Estimates for ideal, clean interfaces

crystal, method, remark, W_sep [J/m²]
cadmium(10-10)/iron monoboride (001) interface, ML-estimated r2SCAN+rVV10, -, 1.97
P63/mmc GaSe(0001) on P4/nmm BiOCl(001), ML-estimated r2SCAN+rVV10, -, 0.19
Pt2Ge(10-10)/lithium selenide (110) interface, ML-estimated r2SCAN+rVV10, this method failed a lab check: work of separation, 1.09
dirhodium phosphide (110)/platinum silicide (100) interface, ML-estimated r2SCAN+rVV10, -, 2.84
P63/mmc Zr(0001) on P42/mnm SnO2(101), ML-estimated r2SCAN+rVV10, this method failed a lab check: work of separation, 6.11
Co2MnSn(110)/zirconium monosulfide (001) interface, ML-estimated r2SCAN+rVV10, -, 1.57
I4/mcm Hf2Ge(101) on P63/mmc Ti2InN(0001), ML-estimated r2SCAN+rVV10, -, 3.71
Nb6C5(110)/Ti5Se4(110) interface, ML-estimated r2SCAN+rVV10, -, 2.01
NdSF(001)/antimony selenide (100) interface, ML-estimated r2SCAN+rVV10, -, 0.33
La2BiO2(103)/sodium antimonide (10-10) interface, ML-estimated r2SCAN+rVV10, this method failed a lab check: work of separation, 0.64
titanium silicon carbide (0001)/SrPd5(11-21) interface, ML-estimated r2SCAN+rVV10, -, 4.41
lanthanum(001) coating on platinum silicide (210), ML-estimated r2SCAN+rVV10, "this method has passed no lab check, and failed one on pairs that react", 3.18
Mo3Te4(10-11)/Nb5Se4(100) interface, ML-estimated r2SCAN+rVV10, -, 0.48
indium(101)/PtSn(10-11) interface, ML-estimated r2SCAN+rVV10, -, 2.37
zirconium nitride (100)/Ba2ZnSb2(010) interface, ML-estimated r2SCAN+rVV10, this method failed a lab check: work of separation, 0.86
iridium oxide (100)/RbLaSe2(10-14) interface, ML-estimated r2SCAN+rVV10, this method failed a lab check: work of separation, 1.43
Cmcm TiSi2(001) on Fd-3m C(100), ML-estimated r2SCAN+rVV10, this method failed a lab check: work of separation, 4.65
LaZn5(11-21)/MgPd(110) interface, ML-estimated r2SCAN+rVV10, -, 2.2
ditungsten carbide (111)/Mo3Al2C(100) interface, ML-estimated r2SCAN+rVV10, -, 5.37
nickel monosilicide (011)/YMg(100) interface, ML-estimated r2SCAN+rVV10, -, 3.08
NdHg(111)/gallium phosphate (10-12) interface, ML-estimated r2SCAN+rVV10, this method failed a lab check: work of separation, 2.26
magnesium(0001)/YbHg(100) interface, ML-estimated r2SCAN+rVV10, -, 1.69
nickel monoboride (010)/strontium sulfide (100) interface, ML-estimated r2SCAN+rVV10, this method failed a lab check: work of separation, 1.01
Ba3Nb2O8(01-12)/cobalt chromite (110) interface, ML-estimated r2SCAN+rVV10, -, 1.67
Fm-3m NaI(110) on R-3m SrCN2(01-12), ML-estimated r2SCAN+rVV10, -, 0.38
TaNi2(001)/HfRu(110) interface, ML-estimated r2SCAN+rVV10, -, 4.59
tantalum dioxide (101)/PdCoO2(0001) interface, ML-estimated r2SCAN+rVV10, -, 4.17
trigonal silica(10-11)/cadmium tin arsenide (110) interface, ML-estimated r2SCAN+rVV10, -, 1.32
titanium monosilicide (001)/Ba2Bi2O5(100) interface, ML-estimated r2SCAN+rVV10, this method failed a lab check: work of separation, 1.41
YGa2(0001)/dicobalt silicide (001) interface, ML-estimated r2SCAN+rVV10, -, 3.61
zirconium diboride (0001)/iron(100) interface, ML-estimated r2SCAN+rVV10, -, 5.05
ruthenium(10-10)/zirconium nitride (100) interface, ML-estimated r2SCAN+rVV10, -, 3.52